Estimates from a network trained on simulations for possibly hypothetical materials.

Task: estimate the ML-r2SCAN+rVV10 with HSE06 band edges result for orthorhombic Cr₃C₂(101) deposited on rhombohedral GeTe(112̄0) (remark: this method failed a lab check).
Answer: electron Schottky barrier 0.49 eV

Task: estimate the ML-r2SCAN+rVV10 with HSE06 band edges result for delafossite PtCoO₂(0001) deposited on proustite Ag₃AsS₃(112̄0) (remark: this method failed a lab check).
Answer: electron Schottky barrier 1.15 eV

Q: What does ML-r2SCAN+rVV10 with HSE06 band edges give for Fm-3m Au(100) on P-4m2 Ga2AsP(001) [zincblende (100)] (remark: this method failed a lab check)?
A: The electron Schottky barrier is 1.22 eV.

Task: estimate the ML-r2SCAN+rVV10 with HSE06 band edges result for hexagonal TaSi₂(0001) deposited on rhombohedral ZnSnF₆(011̄2) (remark: this method failed a lab check).
Answer: electron Schottky barrier 0.43 eV

Q: What does ML-r2SCAN+rVV10 with HSE06 band edges give for hexagonal Co(101̄1) deposited on trigonal Se(101̄0) (remark: this method failed a lab check)?
A: The electron Schottky barrier is 1.09 eV.

Q: What does ML-r2SCAN+rVV10 with HSE06 band edges give for hexagonal LiPd(101̄0) deposited on orthorhombic CaSO₄(001) (remark: this method failed a lab check)?
A: The electron Schottky barrier is 3.07 eV.

Q: What does ML-r2SCAN+rVV10 with HSE06 band edges give for hexagonal Tm(0001) deposited on scheelite-type CaZnF₄(112) (remark: this method failed a lab check; 4f levels left out)?
A: The electron Schottky barrier is 0.86 eV.

Q: What does ML-r2SCAN+rVV10 with HSE06 band edges give for Cmce Ga(001) on R-3m Sb2Te3(0001) (remark: this method failed a lab check)?
A: The electron Schottky barrier is -0.26 eV.

Q: What does ML-r2SCAN+rVV10 with HSE06 band edges give for hcp Os(101̄1) deposited on rhombohedral NaInSe₂(011̄2) (remark: this method failed a lab check)?
A: The electron Schottky barrier is 0.19 eV.

Task: estimate the ML-r2SCAN+rVV10 with HSE06 band edges result for I4/mmm Pt2Si(112) on Pbca HfO2(010) (remark: this method failed a lab check).
Answer: electron Schottky barrier 2.00 eV

Q: What does ML-r2SCAN+rVV10 with HSE06 band edges give for hexagonal Nb₂GaC(0001) deposited on orthorhombic La₄O₄Se₃(110) (remark: this method failed a lab check)?
A: The electron Schottky barrier is 0.46 eV.

Q: What does ML-r2SCAN+rVV10 with HSE06 band edges give for cubic NiAl(110) deposited on tetragonal PdS(101) (remark: this method failed a lab check)?
A: The electron Schottky barrier is -0.12 eV.

Q: What does ML-r2SCAN+rVV10 with HSE06 band edges give for cubic ScAl₃(111) deposited on cubic CdF₂(110), fit 2 (remark: this method failed a lab check)?
A: The electron Schottky barrier is 0.08 eV.

Q: What does ML-r2SCAN+rVV10 with HSE06 band edges give for Im-3m Nb(100) on P63/mmc InGaO3(0001) (remark: this method failed a lab check)?
A: The electron Schottky barrier is -0.27 eV.

Task: estimate the ML-r2SCAN+rVV10 with HSE06 band edges result for P63/mmc Ti2AlC(0001) on C2/m As2Te3(001) (remark: this method failed a lab check).
Answer: electron Schottky barrier 0.05 eV

Q: What does ML-r2SCAN+rVV10 with HSE06 band edges give for fcc Cu(100) deposited on tetragonal TlAlF₄(001) (remark: this method failed a lab check)?
A: The electron Schottky barrier is 2.11 eV.

Task: estimate the ML-r2SCAN+rVV10 with HSE06 band edges result for P4/mmm MnGa(110) on Fm-3m CaO(100) (remark: this method failed a lab check).
Answer: electron Schottky barrier 2.24 eV

Q: What does ML-r2SCAN+rVV10 with HSE06 band edges give for P63/m Nb3Te4(10-10) on I4/mmm Bi2O2Se(103) (remark: this method failed a lab check)?
A: The electron Schottky barrier is -0.51 eV.

Q: What does ML-r2SCAN+rVV10 with HSE06 band edges give for bcc Cs(110) deposited on monoclinic Ba₃As₁₄(001) (remark: this method failed a lab check)?
A: The electron Schottky barrier is 0.50 eV.

Task: estimate the ML-r2SCAN+rVV10 with HSE06 band edges result for P213 CoSi(100) on P42/nmc HfO2(001) (remark: this method failed a lab check).
Answer: electron Schottky barrier 1.74 eV

Task: estimate the ML-r2SCAN+rVV10 with HSE06 band edges result for I4/mmm NbGa3(112) on I-43d Bi4Si3O12(100) (remark: this method failed a lab check).
Answer: electron Schottky barrier 2.17 eV

Q: What does ML-r2SCAN+rVV10 with HSE06 band edges give for trigonal Sb₂Te(0001) deposited on cubic MgS(100) (remark: this method failed a lab check)?
A: The electron Schottky barrier is 2.32 eV.

Task: estimate the ML-r2SCAN+rVV10 with HSE06 band edges result for cubic LaS(100) deposited on X₂-Tm₂SiO₅(201̄) (remark: this method failed a lab check; 4f levels left out).
Answer: electron Schottky barrier 1.21 eV

Task: estimate the ML-r2SCAN+rVV10 with HSE06 band edges result for hexagonal TaSi₂(101̄0) deposited on perovskite LaLuO₃(100) (remark: this method failed a lab check).
Answer: electron Schottky barrier 2.54 eV